Estimated by a model fitted to DFT

{"compound": "zinc-blende InP", "space_group": "F-43m", "system": "As on In's site next to Ga on P's site", "method": "surrogate HSE06", "binding energy E_b for neutral defects (isolated defects minus complex) [eV]": 1.93}
{"compound": "zinc-blende GaP", "space_group": "F-43m", "system": "As on P's site next to Te on P's site", "method": "ML-estimated HSE06", "binding energy E_b for As_P× + Te_P• ⇌ (As_P–Te_P)• (isolated defects minus complex) [eV]": -0.04}
{"compound": "alpha-Al₂O₃", "space_group": "R-3c", "system": "Hᵢ–B_Al pair", "method": "ML-predicted HSE06", "binding energy E_b for B_Al′′ + Hᵢ′ ⇌ (B_Al–Hᵢ)′′′ (isolated defects minus complex) [eV]": 0.85}
{"compound": "monoclinic HfO2", "space_group": "P21/c", "system": "Sc on Hf's site next to Te on O's site", "method": "ML-HSE06", "binding energy E_b for Sc_Hf′ + Te_O•••• ⇌ (Sc_Hf–Te_O)••• (isolated defects minus complex) [eV]": 1.82}
{"compound": "wurtzite BeO", "space_group": "P6₃mc", "system": "Crᵢ–Mg_Be pair", "method": "estimated HSE06", "binding energy E_b for Mg_Be× + Crᵢ× ⇌ (Mg_Be–Crᵢ)× (isolated defects minus complex) [eV]": 0.72}
{"compound": "InGaZnO₄", "space_group": "P2/m", "system": "W_In–B_Ga pair, an ordered alloy", "method": "ML-predicted HSE06", "binding energy E_b for B_Ga× + W_In•• ⇌ (B_Ga–W_In)•• (isolated defects minus complex) [eV]": 0.19}
{"compound": "β-Ga₂O₃", "space_group": "C2/m", "system": "Niᵢ–C_O pair", "method": "ML-estimated HSE06", "binding energy E_b for C_O× + Niᵢ• ⇌ (C_O–Niᵢ)• (isolated defects minus complex) [eV]": 0.75}
{"compound": "alpha-quartz SiO₂", "system": "Oᵢ–C_O pair", "method": "surrogate HSE06", "binding energy E_b for C_O• + Oᵢ× ⇌ (C_O–Oᵢ)• (isolated defects minus complex) [eV]": 5.59}